compound	method	remark	E_c − E_F at the interface [eV]
film of Ir₂Si on InAlP₂(001)	ML-r2SCAN with HSE06 band edges	this method failed a lab check	1.14
film of TaRh₃ on InGaP₂(110)	ML-r2SCAN with HSE06 band edges	this method failed a lab check	0.83
film of PtAl₂ on Si(111), with Pt segregated at the interface	ML-r2SCAN with HSE06 band edges	this method failed a lab check	0.66
Pt2Si on InAlAs2(110)	ML-r2SCAN with HSE06 band edges	this method failed a lab check	0.58
film of YRh₅ on AlGaSb₂(110)	ML-r2SCAN with HSE06 band edges	this method failed a lab check	0.46
film of HfGa₃ on N-terminated diamond(001)	ML-r2SCAN with HSE06 band edges	this method failed a lab check	3.19
film of TiGe₂ on ZnO(0001)	ML-r2SCAN with HSE06 band edges	this method failed a lab check	-0.84
film of ZrCr₂ on β-Ga₂O₃(2̄01)	ML-r2SCAN with HSE06 band edges	this method failed a lab check	-0.10
film of HfH₂ on AlGaAs₂(110)	ML-r2SCAN with HSE06 band edges	this method failed a lab check	0.70
Pb on F-terminated diamond(110)	ML-r2SCAN with HSE06 band edges	this method failed a lab check	0.72
film of TaPd₂ on BeTe(110)	ML-r2SCAN with HSE06 band edges	this method failed a lab check	1.73
film of Rh₂Sn on GaAs(110)	ML-r2SCAN with HSE06 band edges	this method failed a lab check	0.66
film of Y₅Si₃ on diamond(111)	ML-r2SCAN with HSE06 band edges	this method failed a lab check	4.03
Ca5Sb3 on GaN(0001)	ML-r2SCAN with HSE06 band edges	this method failed a lab check	0.47
film of V₂B₃ on Si(110), with Al segregated at the interface	ML-r2SCAN with HSE06 band edges	this method failed a lab check	0.54
film of HfSi on CdZnTe₂(110)	ML-r2SCAN with HSE06 band edges	this method failed a lab check	0.50
film of TaGe₂ on Ge(110)	ML-r2SCAN with HSE06 band edges	this method failed a lab check	0.60
IrSn2 on BAs(110)	ML-r2SCAN with HSE06 band edges	this method failed a lab check	1.50
film of Nb₄N₅ on β-Ga₂O₃(001)	ML-r2SCAN with HSE06 band edges	this method failed a lab check	0.24
film of NbAu₂ on β-Ga₂O₃(001)	ML-r2SCAN with HSE06 band edges	this method failed a lab check	0.15
film of AuZn on H-terminated diamond(110)	ML-r2SCAN with HSE06 band edges	this method failed a lab check	4.91
film of CaSi₂ on AlSb(001)	ML-r2SCAN with HSE06 band edges	this method failed a lab check	0.71
film of Cr₃Si on ZnO(101̄0)	ML-r2SCAN with HSE06 band edges	this method failed a lab check	-0.04
film of NbZn₃ on GaAs(001)	ML-r2SCAN with HSE06 band edges	this method failed a lab check	0.61